Estimated by a model fitted to DFT

We ran ML-estimated HSE06 hybrid DFT on the C–O complex (C_O–O_i) in alpha-Al2O3 in R-3c (remark: shallow levels aren't counted) and found that its transition level (4+/3+) above Ev is 1.75 eV.
We ran ML-HSE06 hybrid DFT on W on In's site next to interstitial vanadium (V, which isn't a vacancy) in zinc-blende InP in F-43m (remark: shallow levels aren't counted) and found that its double donor level (2+/+) above Ev is 0.78 eV.